Estimates for ideal, clean interfaces

compound	theory	remark	ideal work of separation [J/m²]
Pm-3m HoTl(100) on P4/nmm LaOF(001)	ML-r2SCAN+rVV10	this method failed a lab check: work of separation	1.55
cubic CuBr(110)/tetragonal CuInSe2(110) stack	ML-r2SCAN+rVV10	-	0.67
cubic ZrMo2(110)/bcc Na(100) stack	ML-r2SCAN+rVV10	-	1.31
hexagonal Cr2AlC(10-10)/TiO2(100) [P42/mnm] stack	ML-r2SCAN+rVV10	this method failed a lab check: work of separation	1.09
Ru(0001) on a ZnGa2O4(001) (spinel structure) substrate	ML-r2SCAN+rVV10	this method failed a lab check: a work of adhesion's change between two substrates	1.59
cubic Ir(100)/tetragonal TiSb2(101) stack	ML-r2SCAN+rVV10	-	4.2
Pm-3m SmRh(110) on I4/mcm Mo5Si3(110)	ML-r2SCAN+rVV10	-	3.46
Fm-3m Co2MnSi(111) on P-3m1 MgBr2(0001)	ML-r2SCAN+rVV10	this method failed a lab check: work of separation	0.46